Properties predicted by machine learning for possibly hypothetical materials (not simulated directly):

[ML-HSE06] orthorhombic Ba3C2N4 (Cmcm), (2 2 1) surface, from the bulk band edges: IP = 2.83 eV
[ML-r2SCAN+rVV10] Ag2ZnCoS3 (Cc), (33-1) surface, from the bulk band edges: IP = 5.84 eV